Estimates, from a fitted model

# ML-estimated atomic volume [Å³ per atom]; ML-estimated bulk modulus B [GPa]; ML-estimated heat of formation [eV/atom]; ML-estimated Debye temperature [kelvin]
Rb2KLaB2O6: 16.22 54 -2.7 305
Li3Mg2S4: 18.41 46.3 -1.5 444
SmFe3Sr2O8: 12.53 141 -2.6 458
LaBr: 29.1 49.4 -1.6 202
Ba0.95Sr0.05Lu2NiO5: 13.25 140 -3.1 347
Co6PbH14I4N4: 14.13 22.3 -0.27 221
Li2H5C6SBrO5: 11.77 15.1 -0.75 274
N0.02Li0.98Co6Ge6: 13.03 156 -0.25 450
Ge2H18C6Se: 10.54 8.7 -0.07 239
Ba8YSc8NiO22: 14.60 132 -3.5 458
AgAlCO4: 11.81 83 -2.0 373
Al2Ge8K4O21: 14.17 68 -2.3 431
Cs2Te2W2O13: 15.37 94 -1.8 325
Zr4SbC2S: 16.53 161 -1.3 476
Tl2GeTe4Zn (I-42m): 30.1 23.1 -0.32 137
Zr3Ti2Al3: 19.05 106 -0.44 382